Estimates, from a fitted model

For each compound: ML-estimated polycrystalline shear modulus [gigapascals]; ML-estimated bulk modulus K [GPa]; ML-estimated modulus of elasticity [GPa]; ML-estimated enthalpy of formation [eV/atom]
Sc0.0754Fe0.8676O 54 160 146 -1.68
BaNi12Al6 (space group R-3m, no. 166) 67 140 180 -0.46
Sr0.8Dy0.2 6.8 15 16.6 0.03
Mn3WBr2O5 22.2 52 57 -1.88
Zr3Ti3Bi2Se15 21.7 41 53 -1.10